Surrogate-model predictions

Q: What does ML-r2SCAN+rVV10 give for fcc Au(111) on a rhombohedral Ni3Se2(10-11) substrate?
A: The ideal work of separation is 1.27 J/m².

Task: estimate the ML-r2SCAN+rVV10 result for orthorhombic YGe3(010) on an orthorhombic Ca2Si(001) substrate (remark: this method failed a lab check: work of separation).
Answer: ideal work of separation 1.51 J/m²

Q: What does ML-r2SCAN+rVV10 give for tetragonal CuInS2(101) on a rhombohedral BaTiO3(11-20) substrate?
A: The ideal work of separation is 0.83 J/m².

Task: estimate the ML-r2SCAN+rVV10 result for orthorhombic NbB(010) on an orthorhombic Ni3B(001) substrate.
Answer: ideal work of separation 5.37 J/m²

Q: What does ML-r2SCAN+rVV10 give for B2 PrMg(110) on an orthorhombic Ru5Si3(110) substrate?
A: The ideal work of separation is 3.67 J/m².

Task: estimate the ML-r2SCAN+rVV10 result for cubic TbNiSb(110) on a rock-salt MgO(100) substrate.
Answer: ideal work of separation 0.8 J/m²

Task: estimate the ML-r2SCAN+rVV10 result for tetragonal FePt(100) on a L12 ThRh3(100) substrate.
Answer: ideal work of separation 4.83 J/m²

Q: What does ML-r2SCAN+rVV10 give for cubic ZnS(110) on a cubic ScPdSb(100) substrate?
A: The ideal work of separation is 0.81 J/m².

Q: What does ML-r2SCAN+rVV10 give for I-42d CuBSe2(110) on Pnma Ca2Si(001)?
A: The ideal work of separation is 1.32 J/m².

Task: estimate the ML-r2SCAN+rVV10 result for C49-structured HfSi2(101) covered by V(110) (remark: this method has passed no lab check, and failed one on pairs that react).
Answer: ideal work of separation 3.94 J/m²

Task: estimate the ML-r2SCAN+rVV10 result for hexagonal Zr5Ge3(10-10) on a rhombohedral RbHoO2(10-11) substrate (remark: this method failed a lab check: work of separation).
Answer: ideal work of separation 1.45 J/m²

Q: What does ML-r2SCAN+rVV10 give for orthorhombic FeAl6(001) on a cubic SrSe(100) substrate (remark: this method failed a lab check: work of separation)?
A: The ideal work of separation is 0.73 J/m².

Task: estimate the ML-r2SCAN+rVV10 result for ZrO2(111) (baddeleyite type) covered by Al(111) (remark: this method failed a lab check: a work of adhesion's change between two substrates).
Answer: ideal work of separation 1.15 J/m²

Task: estimate the ML-r2SCAN+rVV10 result for tetragonal Ti4O5(100) on a cubic ScPdSb(100) substrate (remark: this method failed a lab check: work of separation).
Answer: ideal work of separation 1.83 J/m²

Q: What does ML-r2SCAN+rVV10 give for tetragonal SrHCl(001) on a hexagonal CdS(10-10) substrate?
A: The ideal work of separation is 0.35 J/m².

Task: estimate the ML-r2SCAN+rVV10 result for Pm-3m KZnF3(100) on Fm-3m NaI(100).
Answer: ideal work of separation 0.45 J/m²